Values estimated by a neural network for real and hypothetical materials (not simulated directly).

According to ML-HSE06, Cs3TlTh2S6 (C2/m) has a predicted Eg (with SOC) of 2.4 eV.

At the ML-HSE06 level, NaSr2IO6 (C2/m) shows a predicted Eg (with SOC) of 4.7 eV.